Q: What does ML-r2SCAN+U give for MgPMn2O6 [C2/c]?
A: The vibrational free energy F_vib at T = 200 K is 70.7 meV/atom.

Q: What does ML-r2SCAN+rVV10 give for RbTl2BSe3 [P2_1/m]?
A: The vibrational free energy F_vib at T = 200 K is -17.0 meV/atom.

Task: estimate the ML-r2SCAN+rVV10 result for CdZnAsP [P2_12_12_1].
Answer: vibrational free energy F_vib at T = 200 K 5.1 meV/atom

Q: What does ML-r2SCAN+U give for Ca3WO6 [R3]?
A: The vibrational free energy F_vib at T = 200 K is 53.5 meV/atom.

Q: What does ML-r²SCAN give for CaCo2As2 [I4/mmm]?
A: The vibrational free energy F_vib at T = 200 K is 15.4 meV/atom.

Q: What does ML-r2SCAN+rVV10 give for Cs9Ga3Hg3I16 [P-1]?
A: The vibrational free energy F_vib at T = 200 K is -46.0 meV/atom.

Q: What does ML-r²SCAN give for KLiAlSeS2 [Cmcm]?
A: The vibrational free energy F_vib at T = 200 K is 19.1 meV/atom.

Q: What does ML-r²SCAN give for mercury thiogallate [I-4]?
A: The vibrational free energy F_vib at T = 200 K is 14.6 meV/atom.

Q: What does ML-r²SCAN give for BaPb2S4 [P21/m]?
A: The vibrational free energy F_vib at T = 200 K is -6.5 meV/atom.

Task: estimate the ML-r²SCAN result for AlZr3VS8 [R3m].
Answer: vibrational free energy F_vib at T = 200 K 27.9 meV/atom

Task: estimate the ML-r2SCAN+rVV10 result for K2Sb2TeSe3 [P1].
Answer: vibrational free energy F_vib at T = 200 K -21.0 meV/atom

Task: estimate the ML-r²SCAN result for MgCuO2 [Cmcm].
Answer: vibrational free energy F_vib at T = 200 K 56.0 meV/atom

Task: estimate the ML-r²SCAN result for barium indium niobate [P-1].
Answer: vibrational free energy F_vib at T = 200 K 37.4 meV/atom

Task: estimate the ML-r²SCAN result for Cd2Si2As3P [C2].
Answer: vibrational free energy F_vib at T = 200 K 16.8 meV/atom

Q: What does ML-r2SCAN+U give for GdTi2O5 [Pbam]?
A: The vibrational free energy F_vib at T = 200 K is 57.1 meV/atom.

Q: What does ML-r2SCAN+rVV10 give for RbAsSeS2 [Immm]?
A: The vibrational free energy F_vib at T = 200 K is -5.2 meV/atom.

Task: estimate the ML-r²SCAN result for HgBa3S4 [Pmn21].
Answer: vibrational free energy F_vib at T = 200 K -9.5 meV/atom

Q: What does ML-r²SCAN give for FrLaZnTe3 [Cmcm]?
A: The vibrational free energy F_vib at T = 200 K is -29.2 meV/atom.

Q: What does ML-r²SCAN give for SrGd2SiO3N2 [P212121]?
A: The vibrational free energy F_vib at T = 200 K is 53.5 meV/atom.

Task: estimate the ML-r²SCAN result for Ba2NaAuO4 [C2/m].
Answer: vibrational free energy F_vib at T = 200 K 25.9 meV/atom

Q: What does ML-r²SCAN give for ScTi3Ga2Sb6 [Pc]?
A: The vibrational free energy F_vib at T = 200 K is 1.4 meV/atom.

Q: What does ML-r2SCAN+rVV10 give for Ni2MnS4 [Imma]?
A: The vibrational free energy F_vib at T = 200 K is 30.5 meV/atom.

Task: estimate the ML-r²SCAN result for CaMg2ZnIn2O8 [Ccc2].
Answer: vibrational free energy F_vib at T = 200 K 51.6 meV/atom

Q: What does ML-r²SCAN give for InSb2CrS6 [C2/c]?
A: The vibrational free energy F_vib at T = 200 K is 13.2 meV/atom.

Q: What does ML-r2SCAN+U give for MnV4SnRuO14 [I4mm]?
A: The vibrational free energy F_vib at T = 200 K is 64.6 meV/atom.

Q: What does ML-r²SCAN give for BaCuScSeS2 [P-1]?
A: The vibrational free energy F_vib at T = 200 K is 5.6 meV/atom.

Q: What does ML-r2SCAN+rVV10 give for Rb4SrBr6 [R-3c]?
A: The vibrational free energy F_vib at T = 200 K is -33.5 meV/atom.

Task: estimate the ML-r2SCAN+rVV10 result for rubidium oxide [R-3m].
Answer: vibrational free energy F_vib at T = 200 K -10.6 meV/atom

Task: estimate the ML-r²SCAN result for V3Zn2As [P4_132].
Answer: vibrational free energy F_vib at T = 200 K 23.7 meV/atom

Q: What does ML-r²SCAN give for Sr2InO4 [I4/mmm]?
A: The vibrational free energy F_vib at T = 200 K is 26.6 meV/atom.

Task: estimate the ML-r²SCAN result for TiZr3O8 [P1].
Answer: vibrational free energy F_vib at T = 200 K 62.2 meV/atom

Task: estimate the ML-r²SCAN result for BaAgP [P6_3/mmc].
Answer: vibrational free energy F_vib at T = 200 K -8.4 meV/atom